Estimates for ideal, clean interfaces

{"compound": "CuZn (110)/ilmenite-structured MgTiO3 (0001)", "method": "estimated r²SCAN+rVV10", "remark": "this method failed a lab check: a work of adhesion's change between two substrates", "interfacial work of separation [J m⁻²]": 0.8}
{"compound": "P4/mmm FePt(001) on P4/mmm MnIr(110)", "method": "estimated r²SCAN+rVV10", "interfacial work of separation [J m⁻²]": 4.7}